Estimated by a model fitted to DFT

With ML-estimated r²SCAN+rVV10, we obtain for Pm-3m LaSn3(111) on Fm-3m ThO2(111) (remark: this method failed a lab check: work of separation) an ideal work of separation (W_sep) of 0.88 J m-2.
Calculations on cubic NdSe(100)/orthorhombic As2O5(100) with ML-estimated r²SCAN+rVV10 (remark: this method failed a lab check: work of separation) yield an ideal work of separation (W_sep) of 2.9 J m-2.
With ML-estimated r²SCAN+rVV10, we obtain for cubic Nb(110)/cubic Si(110) (remark: this method failed a lab check: work of separation) an ideal work of separation (W_sep) of 3.83 J m-2.
With ML-estimated r²SCAN+rVV10, we obtain for hexagonal Nb2GaC(0001)/rhombohedral MoS2(0001) (remark: this method failed a lab check: work of separation) an ideal work of separation (W_sep) of 2.37 J m-2.